{"formula": "cubic gold", "sg": "No. 225", "case": "dilute limit of Ca doping", "xc": "ML-r²SCAN", "heat of solution ΔH_sol from the pure element [eV]": -2.10}